Properties predicted by machine learning for known or invented materials (not first-principles results).

With ML-r2SCAN+rVV10, we obtain for SiC0.562 glass (2.505 g/cc) (remark: a learned potential made the glass) a formation energy of 0.27 eV/atom. With ML-HSE06 with spin–orbit coupling, we obtain for the interface of In0.3125Al0.125Ga0.5625P with Al0.1875Ga0.8125As0.625P0.375, (001) orientation, at the in-plane lattice constant of GaAs (remark: this method failed a lab check) an electron barrier from the first layer into the second of 0.02 eV. Calculations on the lithium strontium scandium chloride LiSrScCl6 (space group P-31c, trigonal) with ML-r2SCAN+rVV10 yield an electron effective mass of 15.7 electron masses. Calculations on the scandium–strontium anti-site defect pair in AlO4S3Sc2Sr2 (space group P-1, triclinic) (charge: 0) with ML-r2SCAN yield an energy to exchange two nearby atoms of 2.02 eV. With ML-HSE06, we obtain for the manganese tin sulfide Mn2SnS4 (space group Pnma, orthorhombic) an electronic permittivity of 6.25. Calculations on glassy Si0.75Al0.25O0.98N0.6 with ML-r2SCAN+rVV10 (remark: a learned potential made the glass) yield a formation energy of -2.20 eV/atom. Calculations on a (101)-oriented surface of strontium copper oxide SrCu9O2 (space group I4_1/amd, tetragonal) with ML-r2SCAN yield a surface energy of 1.22 J/m². With ML-HSE06, we obtain for As6Cd4CsCu4K (space group P4mm, tetragonal) an estimated band gap of 0.00 eV.